Estimated by a model fitted to DFT

ML-predicted r2SCAN+rVV10 predicts that ScPt$_{3}$(100) [Pm$\bar{3}$m]/SrF$_{2}$(110) [Fm$\bar{3}$m] (remark: this method failed a lab check: work of separation) has a work of separation per unit area of 1.13 J m-2.